Estimated by a model fitted to DFT

HfO2 in Pca21, complex of substitutional Re on the Hf site and an O interstitial by ML-predicted HSE06 hybrid DFT (remark: shallow levels aren't counted) → (3−/4−) level relative to the valence band maximum 5.13 eV